Estimates, from a fitted model

# ML-estimated energy gap [electron volts]; ML-estimated Young's modulus [GPa]; ML-estimated Debye temperature Θ_D [K]; ML-estimated thermal conductivity κ [W/(m K)]; ML-estimated enthalpy of formation from the elements [eV per atom]
CaEr₂O₄, 5.50, 168, 409, 2.25, -3.73
Zn0.13In0.87Te0.06As0.94, 0.58, 70, 241, 5.2, -0.29
Rb₈Pd₉Se₁₃, 1.16, 26.5, 150, 1.24, -0.79
SrAlCuS3, 3.08, 79, 327, 1.15, -1.52
BaSc₂S₄, 2.37, 94, 344, 2.03, -2.31
Ge₀.₇₃Sn₀.₂₇O₂ (P4₂/mnm, no. 136), 4.21, 324, 672, 30.5, -1.98
Sr₂MgPt₂S₆O, 1.49, 71, 258, 1.60, -1.29
Fe₃RhO₆, 1.64, 202, 525, 8.4, -1.53
K₂PdI₆, 1.11, 13.4, 110, 0.69, -0.83
Sr2Mg0.94VCu0.06O6, 2.14, 189, 522, 4.00, -3.02
In₀.₆Al₀.₄As, 1.32, 83, 283, 5.9, -0.41
Gd₂Mn₂Se₂O₃, 1.58, 107, 270, 2.11, -2.48
Sn₀.₄Pb₀.₆Se, 0.10, 69, 183, 1.28, -0.47
Ag₀.₉Cu₀.₁GaSe₂, 1.76, 50, 205, 0.92, -0.52
Rb₃GePSe₆.₈₅S₀.₁₅, 2.03, 20.8, 150, 0.54, -0.80
Ba₂TlAg₇Ge₂S₁₀, 1.83, 41.8, 193, 0.255, -0.69